Estimated by a model fitted to DFT

ML-predicted r²SCAN+rVV10 run on NbAs(101) on top of Y2C(0001) finished: work of interfacial separation = 3.42 J m-2
ML-predicted r²SCAN+rVV10 run on Pt2Ge3(001) on top of RbBr(100) (remark: this method failed a lab check: work of separation) finished: work of interfacial separation = 0.31 J m-2
ML-predicted r²SCAN+rVV10 run on Li3NbO4(110) on top of cubic CdSe(110) finished: work of interfacial separation = 0.49 J m-2
ML-predicted r²SCAN+rVV10 run on Ge2ON2(100) on top of BaZnO2(0001) finished: work of interfacial separation = 2.13 J m-2
ML-predicted r²SCAN+rVV10 run on Co2B(110) on top of Ti9Se2(100) finished: work of interfacial separation = 5.02 J m-2
ML-predicted r²SCAN+rVV10 run on Pm-3n Nb3Au(100) on Pm-3m FeNi3(110) finished: work of interfacial separation = 4.53 J m-2
ML-predicted r²SCAN+rVV10 run on Ti2AlC(0001) on top of La2O2S(0001) (remark: this method failed a lab check: work of separation) finished: work of interfacial separation = 2 J m-2
ML-predicted r²SCAN+rVV10 run on NiSi(001) on top of CdAs2O6(10-10) (remark: this method failed a lab check: work of separation) finished: work of interfacial separation = 3.58 J m-2